Estimates from a network trained on simulations (not simulated directly)

We ran ML-r2SCAN on kotoite-type Cd3(BO3)2 and found that its predicted band gap is 2.23 eV.

When tetragonal La11Se8Nb8 (#81) is calculated with ML-r2SCAN, the predicted band gap is 0.00 eV.